Estimates, from a fitted model

compound | ML-estimated lattice constant c [Å]
O12Rh2S3 (R-3) is 19.57
NdAs2H6NO6 (P63mc) is 8.79
Cr4GeC4 (P63mc) is 8.98